These calculated values have been blurred a little, so none is exact

According to approximate HSE06, the nearest-neighbour configuration of N on the O sublattice and F at a site normally held by O in ferroelectric orthorhombic HfO2 has a (+4/+2) level measured from the valence band maximum of 1.65 eV.
At the approximate HSE06 level, a complex of substitutional Al on the Si site and Al substituting for Si at nearest-neighbour separation in hafnon, HfSiO4 (remark: the host may rearrange around Al_Si–Al_Si(+1)) shows a +1/0 level, VBM-referenced of 0.42 eV.
At the approximate HSE06 level, a single S vacancy next to the Ag-on-Zn substitution in sphalerite (ZnS) shows a E_B (neutral) of 1.73 eV.
At the approximate HSE06 level, Hf at an Al site next to substitutional Hf on the Al sublattice in α-Al2O3 shows a binding energy (positive if they attract) (Hf_Al(0) + Hf_Al(+1) → Hf_Al–Hf_Al(+1)) of 1.05 eV.
According to approximate HSE06, an extra H atom between lattice sites in the first coordination shell of a vacant Sc site in cubic Sc2O3 (Ia-3) has a CBM-referenced depth of ε(-2/-4) of 0.51 eV.
According to approximate r2SCAN, interstitial B atoms in Pt (fcc) has an energy barrier for diffusion (excluding formation) (in all three dimensions) of 1.32 eV.
According to approximate HSE06, a vacancy of C next to a vacancy of C in 3C-SiC has a +3/+2 thermodynamic level below the CBM of 2.04 eV.
At the approximate r2SCAN level, the 0 state of O(i) in InGaAs2 (P-4m2) (ordered zinc-blende) shows a migration barrier (within the (0 0 1) plane) of 1.74 eV.
At the approximate HSE06 level, the Sn vacancy next to a single Y atom replacing Sn in litharge-type SnO shows a binding energy of the neutral pair of 1.47 eV.
At the approximate r2SCAN level, Zr atom at an interstitial site in the +2 charge state in Y2O3 (bixbyite) (remark: If the spin changes on the way, to 2 unpaired electrons, the barrier in r2SCAN could be as low as 2.01 eV; If the spin changes on the way, to 2 unpaired electrons, the barrier in HSE06 could be as low as 1.94 eV) shows an energy barrier for diffusion (excluding formation) (in all three dimensions) of 2.51 eV.
According to approximate HSE06, sulfur on the oxygen site paired with a missing gallium atom in beta-Ga2O3 (C2/m) (remark: S_O–v_Ga(+3) can rearrange into a lower defect; S_O–v_Ga can rearrange into a lower defect; v_Ga(+1) can rearrange into a lower defect; the host may rearrange around v_Ga(+1); v_Ga can rearrange into a lower defect) has a binding energy associated with S_O(+2) + v_Ga(+1) → S_O–v_Ga(+3) of 6.89 eV.
At the approximate HSE06 level, N replacing an As atom paired with Si replacing a Ga atom in zinc-blende GaAs shows a +1/-1 transition level relative to the CBM (downward) of 0.04 eV.
At the approximate HSE06 level, a nearest-neighbor pair of strontium on the hafnium site and aluminum on the zirconium site in Hf0.5Zr0.5O2 in hafnia's polar orthorhombic form, with Hf and Zr in alternate (001) planes (remark: the host may rearrange around Al_Zr–Sr_Hf(0)) shows a stabilization energy of the pair in Al_Zr(0) + Sr_Hf(0) → Al_Zr–Sr_Hf(0) of 1.34 eV.
At the approximate HSE06 level, the nearest-neighbour configuration of the V_Se defect and substitutional Al on the Zn site in zinc-blende ZnSe shows a charge transition level (+3/+1) below the conduction band minimum of 1.65 eV.
At the approximate HSE06 level, the N_O substitutional defect as a nearest neighbour of one C atom in place of a host O atom in monoclinic ZrO2 (remark: a level of C_O–N_O may be missing) shows a location of ε(+3/+2) above the valence band edge of 2.71 eV.
At the approximate HSE06 level, the H interstitial immediately neighbouring a vacant P site in zinc-blende GaP (remark: v_P–H_i can rearrange into a lower defect; v_P can rearrange into a lower defect) shows a complex binding energy for total charge 0 of 1.9 eV.
At the approximate HSE06 level, Be on Al's site next to a vacancy of Al in zinc-blende AlAs (remark: Be_Al–v_Al can rearrange into a lower defect; v_Al can rearrange into a lower defect) shows a binding energy (positive if they attract) (Fermi level at the conduction band's bottom) of -1.21 eV.
According to approximate HSE06, substitutional Be on the C site directly beside substitutional Be on the C site in C (Fd-3m) has a binding energy with pair and constituents neutral of 3.05 eV.
According to approximate HSE06, C on Si's site next to Zr on Si's site in alpha-quartz SiO2 (P3221) (remark: C_Si–Zr_Si(-2) has rearranged away from the named sites; the host may rearrange around C_Si–Zr_Si(-2)) has a ε(-1/-2) above the valence band maximum of 6.61 eV.
According to approximate HSE06, a Ti atom occupying a Mg site paired with a H atom at an interstitial site in rock-salt MgO has a complex binding energy for total charge -1 of 1.05 eV.
According to approximate HSE06, silver substituting for silicon in diamond cubic Si (remark: at or just beyond a band edge in HSE06) has a ε(+2/+1) − E_V of -0.17 eV.
According to approximate HSE06, P on Te's site next to P on Te's site in cubic ZnTe has a 0/-2 thermodynamic level below the CBM of 2.11 eV.
According to approximate HSE06, interstitial arsenic diffusion in Si3N4 (P63/m) (β-phase, charge +1) has a migration barrier (along [0 0 1]) of 0.03 eV.
At the approximate HSE06 level, a single Li atom replacing Zn next to substitutional Sn on the In site in InGaZnO4 (P2/m) (an ordered alloy) shows a binding energy (Fermi level at the valence band's top) of 0.32 eV.
According to approximate HSE06, F on O's site next to a vacancy of O in A-type La2O3 has a position of the +3/+2 level above the VBM of 3.08 eV.
According to approximate HSE06, the Ga_Ge-H_i complex in rutile GeO2 has a binding energy for all-neutral constituents of 4.15 eV.
According to approximate HSE06, Ta on Sn's site next to a vacancy of O in rutile SnO2 has an energy released by the reaction Ta_Sn(+1) + v_O(0) → Ta_Sn–v_O(+1) of -0.4 eV.
According to approximate HSE06, Ga interstitial with charge +3 in bixbyite In2O3 has a hopping barrier for long-range diffusion (in all three dimensions) of 1.25 eV.
At the approximate HSE06 level, Fe on Ti's site next to a vacancy of O in antiferrodistortive SrTiO3 (remark: sensitive to the host's soft mode; the perfect host can distort, which the reference lacks) shows a ε(+3/+2) referenced to the valence band edge of 0.12 eV.
At the approximate HSE06 level, Al on Ga's site next to interstitial N in wurtzite GaN shows a binding energy of the neutral pair of 0.21 eV.
According to approximate HSE06, the first-neighbour pair formed by Re substituting for Mo and an extra H atom between lattice sites in 2H-MoS2 (P63/mmc) (remark: the donor level of Re_Mo is probably too deep) has a binding energy, neutral complex from neutral partners of 0.88 eV.
At the approximate r2SCAN level, Hf atom at an interstitial site in the +4 charge state in BN (zinc-blende) shows a hopping barrier for long-range diffusion (in all three dimensions) of 3.67 eV.